Estimates, from a fitted model

For each compound: ML-estimated Debye temperature [kelvin]; ML-estimated volume per atom [Å³ per atom]; ML-estimated total thermal conductivity [W/(cm K)]
F2 is 157 15.15 0.0233
SrBi2 (Cmcm) is 149 33.5 0.111
CuRh2Te3.9S0.1 is 176 22.5 0.0331
Ge3K2S24Sb12Ti is 211 25.0 0.0075
SrPtSi2.1Sn0.9 is 306 20.5 0.245
NiSb1.4Sn0.6 is 267 20.6 0.308
InPt2Zr is 195 17.70 0.107
V2P0.2As0.8Si is 515 14.08 0.145
CaCo1.581Ni0.279As2 is 276 16.60 0.120
LaPd13 is 264 15.99 0.345
Ca3Cr0.75W0.25O6 is 452 13.68 0.0253
CdLiSb is 241 24.1 0.0312
CaGa2N (R-3m) is 384 16.48 0.215
Cl2Nd2O6PbPd2 is 287 16.22 0.0213
AgInS6W2 is 219 20.4 0.0268
Co4.91Mo8.09 is 432 13.61 0.171
Ba0.5Ca0.5Pb3 is 130 31.2 0.139
Al2EuPd2 is 232 19.28 0.248
Ga12Mn is 285 17.43 0.252
Mn0.9Hf0.1 is 406 13.30 0.067
Lu0.91Sc0.09MnSi is 342 17.57 0.0339
Al9Fe2La is 466 16.87 0.0497
Mo4Nb2Te8 is 177 24.6 0.0218